Estimated by a model fitted to DFT

Within ML-predicted r2SCAN+rVV10, cubic Mo(100) on cubic KZnF3(110) (remark: this method failed a lab check: work of separation) is found to have a work of separation of 1.57 J/m^2.

Within ML-predicted r2SCAN+rVV10, tetragonal RuO2(101) on tetragonal CdGeAs2(110) (remark: this method failed a lab check: work of separation) is found to have a work of separation of 1.12 J/m^2.

Within ML-predicted r2SCAN+rVV10, P63/mmc Ti2GaC(0001) on F-43m SiC(110) (remark: this method failed a lab check: work of separation) is found to have a work of separation of 4.5 J/m^2.

Within ML-predicted r2SCAN+rVV10, cubic Ir(111) on hexagonal Pt2Si3(10-10) is found to have a work of separation of 3.57 J/m^2.

Within ML-predicted r2SCAN+rVV10, monoclinic Nb2Se(100) on rhombohedral CuCrO2(1-102) (remark: this method failed a lab check: work of separation) is found to have a work of separation of 1.31 J/m^2.

Within ML-predicted r2SCAN+rVV10, Ca(001)/rutile-structured IrO2(110) (remark: this method has passed no lab check, and failed one on pairs that react) is found to have a work of separation of 3.9 J/m^2.

cubic GaN(110) on orthorhombic ThSe2(100) was studied in ML-predicted r2SCAN+rVV10, where its work of separation equals 0.47 J/m^2.

trigonal Zr5Te6(10-11) on cubic Au(110) was studied in ML-predicted r2SCAN+rVV10, where its work of separation equals 1.6 J/m^2.